Surrogate-model predictions

compound & functional & work of separation [J/m²] \\
\hline
BaAg$_2$(011)/YCo$_5$(11$\bar{2}$1) stack & estimated r²SCAN+rVV10 & 2 \\